ML-r2SCAN+U+rVV10 gives the Mn3B7O13F(10-14) surface (R3c) a specific surface energy of 1.2 J/m2.